{"compound": "Pb(111) on TiO2(101) (anatase structure)", "method": "ML-r2SCAN+rVV10 with HSE06 band edges", "Schottky barrier Φn [eV]": 0.17}
{"compound": "Pb(001) on TeO2(100) (paratellurite structure)", "method": "ML-r2SCAN+rVV10 with HSE06 band edges", "Schottky barrier Φn [eV]": 1.57}
{"compound": "V (110) in contact with Ga2O3 (0001) (corundum type)", "method": "ML-r2SCAN+rVV10 with HSE06 band edges", "Schottky barrier Φn [eV]": 0.53}
{"compound": "Ru (0001) in contact with rock salt-type KBr (001)", "method": "ML-r2SCAN+rVV10 with HSE06 band edges", "Schottky barrier Φn [eV]": 2.16}
{"compound": "Ru(0001) on Ga2O3(01−12) (corundum structure)", "method": "ML-r2SCAN+rVV10 with HSE06 band edges", "Schottky barrier Φn [eV]": 1.50}
{"compound": "Tl (0001) in contact with orthorhombic perovskite-type LaScO3 (001)", "method": "ML-r2SCAN+rVV10 with HSE06 band edges", "Schottky barrier Φn [eV]": 2.41}
{"compound": "CuPd (110) in contact with Hf-terminated orthorhombic perovskite-type SrHfO3 (101)", "method": "ML-r2SCAN+rVV10 with HSE06 band edges", "Schottky barrier Φn [eV]": 3.05}
{"compound": "Ca (001) in contact with matlockite-type LaOCl (001)", "method": "ML-r2SCAN+rVV10 with HSE06 band edges", "Schottky barrier Φn [eV]": 0.49}
{"compound": "Os (0001) in contact with wolframite-type MgWO4 (010)", "method": "ML-r2SCAN+rVV10 with HSE06 band edges", "Schottky barrier Φn [eV]": 0.76}
{"compound": "CuAu (101) in contact with orthorhombic perovskite-type CaSnO3 (001)", "method": "ML-r2SCAN+rVV10 with HSE06 band edges", "Schottky barrier Φn [eV]": 1.07}
{"compound": "CuPd (110) in contact with Mg-terminated cubic perovskite-type KMgF3 (001)", "method": "ML-r2SCAN+rVV10 with HSE06 band edges", "Schottky barrier Φn [eV]": 4.93}
{"compound": "Be (0001) in contact with olivine-type BeAl2O4 (101)", "method": "ML-r2SCAN+rVV10 with HSE06 band edges", "Schottky barrier Φn [eV]": 4.41}